Neural-network predictions for materials that may not exist (not calculations).

With ML-r2SCAN, we obtain for W2Cs2O7 (space group C2) an αe of 21 Å³ per formula unit.